# Machine-learning estimates (not calculations)

We ran ML-r2SCAN + SOC on K2GaBr5 in P-42m and found that its spin-splitting parameter α of the conduction band is 0.072 eV Å.

We ran ML-r2SCAN + SOC on KAg3Zn4F12 in Im-3 and found that its spin-splitting parameter α of the conduction band is 0.000 eV Å.